Crystal  Symmetry  Method  Bulk modulus [GPa]
Rb$_{2}$CdBr$_{4}$  Cmmm  ML-r2SCAN+rVV10  16